# Predictions of a model fitted to DFT for materials that may not exist (not calculations)

[ML-r2SCAN+rVV10] amorphous tantalum aluminum oxide (Al/(Ta+Al) = 0.33) (remark: a learned potential made the glass): Young's modulus = 98 GPa
[ML-HSE06 + spin-orbit coupling] CdS0.8125Se0.1875/In0.125Ga0.875As0.375Sb0.625 on InP(001) (remark: this method failed a lab check): hole barrier from the first layer into the second = -1.77 eV
[ML-r2SCAN+rVV10] Cs₇Fe₄S₈ (space group Cc), neutral missing S atom (v_S), S-rich: formation energy = 3.37 eV
[ML-r2SCAN+rVV10] amorphous silicon zinc calcium oxide (Zn/(Si+Zn+Ca) = 0.13, Ca/(Si+Zn+Ca) = 0.07) (remark: a learned potential made the glass): formation energy = -2.86 eV/atom
[ML-r2SCAN] Ga₄SnC₄(0001) surface (space group P6₃mc): surface energy = 0.83 J/m2
[ML-r2SCANh] potassium chlorosulfonate (space group C2/m): electronic permittivity = 2.19
[ML-r2SCAN] ordered Ba₀.₂₅Sr₀.₇₅ (space group P4/mmm): plasma frequency = 2.20 eV
[ML-r2SCAN] MoRh4Pt7 (space group P-1): bulk modulus = 274 GPa